crystal	symmetry	method	estimated volume deformation potential of the minimum direct band gap [eV]
Ba2MnAs2	Ibam, no. 72	ML-r²SCAN+rVV10	1.71